# Machine-learning estimates for real and hypothetical materials

When an O-for-As substitution in FeAs4 (space group C222_1, No. 20) (at the chemical potential limit most favorable to the defect) is calculated with ML-r2SCAN with HSE06 band edges (remark: further charges may be stable), the formation energy (EF = Eg/2) is 2.3 eV.
We ran ML-r²SCAN on Mg9Cu2S10 (space group P-3m1, No. 164) (at a temperature of 300 K) and found that its monoisotopic lattice thermal conductivity is 3.1 W m-1 K-1.
When the FeGd3Yb3Sb2 (100) surface (space group Pnma, No. 62) is calculated with ML-r²SCAN, the surface energy σ is 0.9 J m⁻².
When the Ge0.5Si0.5/Ge0.53125Si0.46875 heterojunction, strained to Si0.75Ge0.25 (110) is calculated with ML-HSE06 + spin-orbit coupling (remark: this method failed a lab check), the valence band offset of the first layer with respect to the second layer is 0.0 eV.
When the Pd3CuS4 (100) surface (space group Pm-3n, No. 223) is calculated with ML-r²SCAN, the E_vac − EF is 5.4 eV.
We ran ML-r²SCAN on the Co_Rh–Rh_Co double antisite in RhCo8Te8 (space group Fm-3m, No. 225) (charge: 0) and found that its swap energy ΔE_swap for two nearby atoms is 0.5 eV.
We ran ML-r2SCAN+rVV10 with HSE06 band edges on a MgF2 (110) [P4_2/mnm]/SrP (10-10) [P-62m] stack and found that its valence band offset of the film with respect to the substrate is -6.9 eV.
We ran ML-r2SCAN+rVV10 on amorphous S17Se83 (remark: a learned potential made the glass) and found that its tensile modulus is 11 GPa.
We ran ML-r2SCAN+rVV10 on NbCuRaS4 (space group I-4, No. 82) and found that its r2SCAN-BTE orientationally averaged lattice thermal conductivity at room temperature in the isotopically pure limit is 0.9 W m-1 K-1.
When Li on Sr's site in SrSn3S4 (space group Pm) is calculated with ML-HSE06 (remark: further charges may be stable), the E(0/1−) - E_VBM is 0.0 eV.
We ran ML-r²SCAN on the Sr3Cr/amorphous HfO2 interface (remark: a learned potential made the glass) and found that its unrelaxed W_sep is 2.7 J m⁻².
When BiAcO3 (space group R-3, No. 148) is calculated with ML-r²SCAN, the shear modulus is 21 GPa.
We ran ML-r²SCAN on the LaMo/amorphous Al2O3 interface (remark: a learned potential made the glass; this method failed a lab check) and found that its gate electrode EWF is 3.4 eV.
We ran ML-r²SCAN on the Co/N-terminated diamond (001) interface and found that its interfacial energy per unit area (γ_int) is 4.2 J m⁻².
We ran ML-r²SCAN on a neutral Al-site vacancy in Al2Mg3N4 (space group Pmm2, No. 25) (μ_Al at the Al-rich limit) and found that its ΔEf is 7.2 eV.
When amorphous Ge0.82Ta0.18OxNy (N/(N+O) = 0.74) is calculated with ML-r2SCAN+rVV10 (remark: a learned potential made the glass), the tensile modulus is 124 GPa.